According to ML-r2SCAN with HSE06 band edges, Mn on Cu's site in BaCuSeF (P4/nmm) (in the growth that favours it most) (remark: further charges may be stable) has a formation energy with Fermi level at valence band top (charge -1) of 4.07 eV.
According to ML-r2SCAN with HSE06 band edges, a native Sb interstitial in ordered GaAs<sub>0.75</sub>Sb<sub>0.25</sub> (P-43m, No. 215) (in the growth regime where the defect forms most readily) (remark: further charges may be stable) has a formation energy with Fermi level at valence band top (charge -1) of 4.67 eV.
At the ML-r2SCAN with HSE06 band edges level, substitutional F on the Se site in Ga<sub>2</sub>Cu<sub>2</sub>SeS<sub>3</sub> (C2, No. 5) (in the growth regime where the defect forms most readily) (remark: further charges may be stable) shows a formation energy with Fermi level at valence band top (charge -1) of 3.24 eV.
At the ML-r2SCAN+rVV10 with HSE06 band edges level, a Se-on-Zn antisite defect in ZnPbSe<sub>2</sub> (Pna2<sub>1</sub>, No. 33) (in the growth regime where the defect forms most readily) (remark: further charges may be stable) shows a formation energy with Fermi level at valence band top (charge -1) of 2.40 eV.